Values estimated by a neural network for possibly hypothetical materials (not simulated directly).

Q: What does ML-r2SCAN+rVV10 with HSE06 band edges give for the Zr_Te defect in KCaAlTe3 (Cmcm, orthorhombic) (remark: further charges may be stable)?
A: The acceptor ionization energy (-/0) is 1.54 eV.

Task: estimate the ML-r2SCAN with HSE06 band edges result for the Co_In defect in InVO4 (P2/c, monoclinic) (remark: further charges may be stable).
Answer: acceptor ionization energy (-/0) 1.78 eV

Q: What does ML-HSE06 give for the F_O defect in palmierite (K2Pb(SO4)2) (remark: further charges may be stable)?
A: The acceptor ionization energy (-/0) is 3.27 eV.

Task: estimate the ML-r2SCAN with HSE06 band edges result for Mg on Y's site in CaY2S4 (Pnma) (remark: further charges may be stable).
Answer: acceptor ionization energy (-/0) 0.36 eV

Task: estimate the ML-HSE06 result for Pr vacancy in PrRhS3 (Cmcm) (remark: further charges may be stable; 4f levels left out).
Answer: acceptor ionization energy (-/0) 0.25 eV

Task: estimate the ML-r2SCAN with HSE06 band edges result for the N_Ba defect in Ba4P6ON12 (I-43m, cubic) (remark: further charges may be stable).
Answer: acceptor ionization energy (-/0) 1.60 eV

Task: estimate the ML-HSE06 result for Ge on Bi's site in GeBi2Sb2S7 (I-4m2) (remark: further charges may be stable).
Answer: acceptor ionization energy (-/0) 0.22 eV

Q: What does ML-HSE06 give for O vacancy in K2YNb5O15 (P4/mbm) (remark: further charges may be stable)?
A: The acceptor ionization energy (-/0) is 3.40 eV.